ML-r2SCAN meta-GGA gives Hf2NbN3 (Cmcm) a predicted band-gap energy of 0.0 eV.
ML-r2SCAN meta-GGA gives CaCoFeB2 (I-4m2) a predicted band-gap energy of 0.0 eV.
ML-r2SCAN meta-GGA predicts that SnTe8Se7O32 (P1) has a predicted band-gap energy of 3.4 eV.
ML-r2SCAN meta-GGA predicts that Hf2Ir5As3 (Cmc2_1) has a predicted band-gap energy of 0.0 eV.
ML-GGA-PBEsol gives NaTh2Ge4Mo4C (P4/mmm) a predicted band-gap energy of 0.0 eV.
ML-r²SCAN+rVV10 gives beta-Lu2Si2O7 a predicted band-gap energy of 5.4 eV.
ML-r2SCAN meta-GGA gives Zr2Si3Te (Cmcm) a predicted band-gap energy of 0.0 eV.
ML-r2SCAN meta-GGA gives KSnF3 (P213) a predicted band-gap energy of 4.4 eV.